Estimates, from a fitted model

ML-estimated indentation hardness [gigapascals]:
Rb7PH2W6O25 is 3.12
W5GeB2 is 18.3
CaZnC2O6 is 4.13
Fm-3m Ti0.84W0.16C is 32.9
Pd0.62Cu0.38 is 2.04
CeCu2Si0.5Ge1.5 is 4.63
Zn2Ta is 7.1
ZnRu5Y2B2 is 8.7
P-1 Au2Rb2Sb2Te5 is 0.92
SBr4 is 0.471
Im-3m Ni3Al7 is 8.1
Ti3Si is 11.5
GaH6IO4 is 1.19
Ti0.99Zn0.01 is 1.66
Ga2V is 4.58
Fm-3m Nb0.89W0.11C is 22.3
SnHo2O4 is 6.4
P-3m1 Ir2Mg2Ca is 5.4
Pb0.85Mg0.15Cl2 is 0.462
P4/mmm Ta0.1Nb0.8118Al1.08Se0.0082 is 6.9
MgGeSe4Cu2 is 2.78
LuSbO4 is 8.0
KBiTe2 is 0.73
Pnma Nd2.19Ca2.81Ge4 is 3.93